Estimated by a model fitted to DFT

1. Y₅Ge₃(101̄0) [P6₃/mcm] with a NbGa₃(101) [I4/mmm] overlayer: ML-estimated r2SCAN+rVV10 ideal work of separation 2.69 J m-2
2. SrSe(100) [Fm3̄m] with a Sr₄P₂O(001) [I4/mmm] overlayer: ML-estimated r2SCAN+rVV10 ideal work of separation 0.61 J m-2
3. BP(110) [F4̄3m] with a Cu₂O(110) [Pn3̄m] overlayer: ML-estimated r2SCAN+rVV10 ideal work of separation 1.2 J m-2
4. ScSi(111) [Cmcm] with a TaN(101̄0) [P6̄2m] overlayer: ML-estimated r2SCAN+rVV10 ideal work of separation 3.11 J m-2
5. TaB(111) [Cmcm] with an Y₃Ge₅(011) [Fdd2] overlayer: ML-estimated r2SCAN+rVV10 ideal work of separation 2.99 J m-2
6. Sr₂Sn(100) [Pnma] with a MgGeN₂(010) [Pna2₁] overlayer: ML-estimated r2SCAN+rVV10 ideal work of separation 1.1 J m-2
7. R-3m Bi(0001) on P6/mmm MgB2(10-11): ML-estimated r2SCAN+rVV10 ideal work of separation 0.75 J m-2
8. Pm-3m LaZn(110) on Pm-3m LuMg(111): ML-estimated r2SCAN+rVV10 ideal work of separation 1.87 J m-2